Estimates, from a fitted model

For each compound: ML-estimated longitudinal sound velocity [m/s]; ML-estimated thermal conductivity κ [W/(m K)]; ML-estimated incompressibility [GPa]; ML-estimated formation enthalpy [eV/atom]; ML-estimated θ_D [K]
Ta3FeO9 is 6213 3.29 199 -2.84 459
Co3Sn1.83In0.17S2 is 4961 2.12 106 -0.37 340
BaCuGe is 3654 5.7 50 -0.45 213
cubic Ba0.92Ni4Sb1.15Sn10.85 (space group #204) is 4018 15.9 80 -0.31 246
Ba0.42Ni4Sb9.5Sn2.5 is 4185 12.9 78 -0.25 252
K8Zn13.08Cu4.92Pb28 is 2582 12.7 35.4 -0.12 146
Ta2CuS4 is 4599 3.34 105 -1.05 277
BaPt0.8Ni0.2O3 is 4062 2.40 93 -1.81 261
Cr0.9Fe0.1 is 6538 13.4 184 0.07 571
Sr2Li3Br7 is 3250 0.81 24.2 -2.17 199
Ba5Mg2V2Si4O20 is 5745 1.90 85 -3.18 427
K2AgPtBr5 is 2493 0.498 19.5 -1.09 136
Ce0.93Bi0.07Co1.83As2 is 4782 3.42 94 -0.77 313
BeCdSi2P4 is 6880 15.9 96 -0.36 467
BaFe2As1.2P0.8 is 4699 2.83 74 -0.72 334
Ti3AlLaN is 6276 3.40 118 -0.87 409
MoC (molybdenum monocarbide) is 8741 130 351 -0.19 756
Ge0.99RhI0.01 is 4924 8.1 160 -0.58 317
orthorhombic Na3B5Ga9 (space group #63) is 5027 25.9 67 -0.09 352
N0.03C0.97 is 12888 187 152 0.03 1140
Nd2Mg2SiO7 is 6678 2.52 144 -3.48 533
LiBiSe2 is 3137 0.81 40.4 -0.73 204
Hf12H6I2Se is 3887 7.8 101 -0.57 244
TiCoAs is 6311 10.1 170 -0.81 482
MoBr4 is 2372 1.77 14.4 -0.68 139